# Learned estimates of DFT results for materials that may not exist (not simulated directly)

Calculations on O6 Sb3 Y1 (P42<sub>1</sub>2) with ML-r2SCAN+rVV10 yield a m<sub>e</sub>* of 1.1 mₑ.
With ML-r2SCAN+rVV10, we obtain for C<sub>15</sub>H<sub>10</sub>Cl<sub>2</sub>O (C2/m) a m<sub>e</sub>* of 5 mₑ.
Calculations on C<sub>5</sub>H<sub>12</sub>Br<sub>2</sub>O<sub>3</sub> (P2/c) with ML-r2SCAN+rVV10 yield a m<sub>e</sub>* of 3 mₑ.
With ML-r2SCAN+U+rVV10, we obtain for Cd1 Cl6 Cr1 W1 (C2) a m<sub>e</sub>* of 6 mₑ.